Predictions of a model fitted to DFT for known or invented materials (not simulated directly)

We ran ML-r2SCAN+rVV10 on SrAu2BiSb [P21/m, no. 11] and found that its states at the Fermi level is 0.24 per eV per atom.
We ran ML-r²SCAN on In4Ga4Sn [I4/mmm, no. 139] and found that its states at the Fermi level is 0.42 per eV per atom.
When Mg2Ge8Al [Immm, no. 71] is calculated with ML-r²SCAN, the states at the Fermi level is 0.24 per eV per atom.
When TiRh6Si5 [Cmmm, no. 65] is calculated with ML-r²SCAN, the states at the Fermi level is 0.30 per eV per atom.
When Y2PtP3 [Fmmm] is calculated with ML-r²SCAN, the states at the Fermi level is 0.30 per eV per atom.
We ran ML-r²SCAN on Pu3Pd4 [R-3, no. 148] and found that its states at the Fermi level is 1.0 per eV per atom.
When Sc4CuCa2Ag [R-3m] is calculated with ML-r²SCAN, the states at the Fermi level is 0.9 per eV per atom.
When Cu2PtO5 [C2/c, no. 15] is calculated with ML-r²SCAN, the states at the Fermi level is 0.10 per eV per atom.
We ran ML-r²SCAN on TiRu3In2 [P4/mmm, no. 123] and found that its states at the Fermi level is 0.61 per eV per atom.
We ran ML-r²SCAN on Y4AgS2 [Cmcm] and found that its states at the Fermi level is 0.50 per eV per atom.
When Ta2V2AuCN [Pmmm, no. 47] is calculated with ML-r²SCAN, the states at the Fermi level is 0.36 per eV per atom.
When GeFe2Ti3 [Cmmm, no. 65] is calculated with ML-r²SCAN, the states at the Fermi level is 0.56 per eV per atom.